Estimates for ideal, clean interfaces

Calculations on a K(110)/Ti-terminated PbTiO<sub>3</sub>(100) stack with ML-predicted r2SCAN+rVV10 (remark: this method failed a lab check: a work of adhesion's change between two substrates) yield a work of separation of 1.08 J/m².

With ML-predicted r2SCAN+rVV10, we obtain for an I4/mcm Ir<sub>3</sub>Si(001)/F-43m BN(110) stack (remark: this method failed a lab check: work of separation) a work of separation of 2.2 J/m².

Calculations on Pbcn W2C(111) on R-3 MgPdF6(01-12) with ML-predicted r2SCAN+rVV10 (remark: this method failed a lab check: work of separation) yield a work of separation of 4.08 J/m².

Calculations on a CuZn(110)/AlN(11−20) stack with ML-predicted r2SCAN+rVV10 (remark: this method failed its lab check) yield a work of separation of 1.57 J/m².

With ML-predicted r2SCAN+rVV10, we obtain for a Hf(0001)/BaWO<sub>4</sub>(001) stack (remark: this method failed a lab check: a work of adhesion's change between two substrates) a work of separation of 2.01 J/m².

With ML-predicted r2SCAN+rVV10, we obtain for Fm-3m Cu(111) on Pm-3m ZrRu(110) a work of separation of 3.67 J/m².

Calculations on a P6<sub>3</sub>/mmc Tl(10-10)/I4<sub>1</sub>/amd ThSiO<sub>4</sub>(110) stack with ML-predicted r2SCAN+rVV10 (remark: this method failed a lab check: work of separation) yield a work of separation of 0.49 J/m².

Calculations on a Cmcm ScSi(001)/P-62m TaN(10-10) stack with ML-predicted r2SCAN+rVV10 yield a work of separation of 3.3 J/m².

With ML-predicted r2SCAN+rVV10, we obtain for a P6<sub>3</sub>/mmc CuScO<sub>2</sub>(10-10)/Fm-3m Ar(111) stack a work of separation of 0.15 J/m².

Calculations on a P2<sub>1</sub>/m TaSe<sub>3</sub>(10-1)/Pm-3m VTc(111) stack with ML-predicted r2SCAN+rVV10 yield a work of separation of 2.33 J/m².

Calculations on I41md NbP(001) on P63/mmc Pt2Si3(0001) with ML-predicted r2SCAN+rVV10 yield a work of separation of 4.16 J/m².

Calculations on a F-43m InSb(110)/Pm-3m TlBr(110) stack with ML-predicted r2SCAN+rVV10 yield a work of separation of 0.28 J/m².

Calculations on a Fm-3m LaBi(100)/Fm-3m NaBr(100) stack with ML-predicted r2SCAN+rVV10 (remark: this method failed a lab check: work of separation) yield a work of separation of 0.27 J/m².

With ML-predicted r2SCAN+rVV10, we obtain for a Fm-3m LaMg<sub>3</sub>(100)/I-42d CaGeN<sub>2</sub>(001) stack (remark: this method failed a lab check: work of separation) a work of separation of 2.68 J/m².

Calculations on a Li(110)/LiF(110) stack with ML-predicted r2SCAN+rVV10 (remark: this method failed a lab check: a work of adhesion's change between two substrates) yield a work of separation of 0.8 J/m².

Calculations on a film of MoO₂(101) [P4₂/mnm] on LiCoO₂(0001) [R3̄m] with ML-predicted r2SCAN+rVV10 (remark: this method failed a lab check: work of separation) yield a work of separation of 1.17 J/m².

Calculations on Fm-3m Cu(100) on Fm-3m ErSb(100) with ML-predicted r2SCAN+rVV10 yield a work of separation of 1.91 J/m².

Calculations on a Pmmn TaNi<sub>3</sub>(100)/Fm-3m LaH<sub>2</sub>(110) stack with ML-predicted r2SCAN+rVV10 yield a work of separation of 1.89 J/m².

With ML-predicted r2SCAN+rVV10, we obtain for a Pm-3m LaZn(110)/I-42d CuAlS<sub>2</sub>(101) stack (remark: this method failed a lab check: work of separation) a work of separation of 1.63 J/m².

Calculations on a Pm-3n W(111)/I4/mmm TaNi<sub>2</sub>(110) stack with ML-predicted r2SCAN+rVV10 yield a work of separation of 5.23 J/m².

Calculations on a Pnma CaZrO<sub>3</sub>(100)/P2<sub>1</sub>/c Ca<sub>3</sub>WO<sub>6</sub>(010) stack with ML-predicted r2SCAN+rVV10 yield a work of separation of 2.97 J/m².

Calculations on P4/mmm TaRu(101) on P-3m1 Pr2O2S(01-11) with ML-predicted r2SCAN+rVV10 (remark: this method failed a lab check: work of separation) yield a work of separation of 1.69 J/m².

With ML-predicted r2SCAN+rVV10, we obtain for a Pm-3m LaMg(110)/P6<sub>3</sub>/mmc YSF(10-10) stack (remark: this method failed a lab check: work of separation) a work of separation of 1.12 J/m².

Calculations on a Fm-3m Ca(111)/P-3m1 MgCl<sub>2</sub>(0001) stack with ML-predicted r2SCAN+rVV10 (remark: this method failed a lab check: work of separation) yield a work of separation of 0.22 J/m².